Properties predicted by machine learning (not simulated directly):

ML-r2SCAN+rVV10 run on Pd(100)/1L-GeS finished: unrelaxed separation energy per unit area = 2.96 J/m2
ML-r2SCAN+rVV10 run on monolayer GeS on HfSiS finished: unrelaxed separation energy per unit area = 0.32 J/m2
ML-r2SCAN+rVV10 run on NbSe2/1L-GaTe finished: unrelaxed separation energy per unit area = 0.26 J/m2
ML-r2SCAN+rVV10 run on TiS2/1L-PtS2 finished: unrelaxed separation energy per unit area = 0.26 J/m2
ML-r2SCAN+rVV10 run on monolayer ZrSe3 on HfSiS finished: unrelaxed separation energy per unit area = 0.34 J/m2
ML-r2SCAN+rVV10 run on monolayer Bi2Te3 on Zn(10-10) finished: unrelaxed separation energy per unit area = 0.42 J/m2
ML-r2SCAN+rVV10 run on Co(0001)/1L-GaSe finished: unrelaxed separation energy per unit area = 0.81 J/m2
ML-r2SCAN+rVV10 run on monolayer SnSe on Os(0001) finished: unrelaxed separation energy per unit area = 2.51 J/m2
ML-r2SCAN+rVV10 run on TiC(100)/1L-α-In2Se3 (octahedral In down) finished: unrelaxed separation energy per unit area = 0.57 J/m2
ML-r2SCAN+rVV10 run on Os(10-10)/1L-GeSe finished: unrelaxed separation energy per unit area = 3.71 J/m2
ML-r2SCAN+rVV10 run on VS2/1L-α-In2Se3 (octahedral In down) finished: unrelaxed separation energy per unit area = 0.25 J/m2
ML-r2SCAN+rVV10 run on monolayer MoSe2 on VN(100) finished: unrelaxed separation energy per unit area = 0.61 J/m2
ML-r2SCAN+rVV10 run on Nb(100)/1L-BiOCl finished: unrelaxed separation energy per unit area = 1.13 J/m2
ML-r2SCAN+rVV10 run on Zn(10-10)/1L-GaTe finished: unrelaxed separation energy per unit area = 0.32 J/m2
ML-r2SCAN+rVV10 run on VTe2/1L-BiOI finished: unrelaxed separation energy per unit area = 0.23 J/m2
ML-r2SCAN+rVV10 run on In(001)/1L-MoTe2 finished: unrelaxed separation energy per unit area = 0.41 J/m2
ML-r2SCAN+rVV10 run on NiSi2(110)/1L-GeS finished: unrelaxed separation energy per unit area = 0.62 J/m2
ML-r2SCAN+rVV10 run on As(01-12)/1L-GeSe finished: unrelaxed separation energy per unit area = 0.43 J/m2
ML-r2SCAN+rVV10 run on Bi(01-12)/1L-α-In2Se3 (tetrahedral In down) finished: unrelaxed separation energy per unit area = 0.28 J/m2
ML-r2SCAN+rVV10 run on TiC(100)/1L-ZrNCl finished: unrelaxed separation energy per unit area = 0.37 J/m2
ML-r2SCAN+rVV10 run on Y(10-10)/1L-HfS2 finished: unrelaxed separation energy per unit area = 2.62 J/m2
ML-r2SCAN+rVV10 run on Mo(110)/1L-PtTe2 finished: unrelaxed separation energy per unit area = 1.95 J/m2
ML-r2SCAN+rVV10 run on Nb2CS2/1L-HfSe2 finished: unrelaxed separation energy per unit area = 0.28 J/m2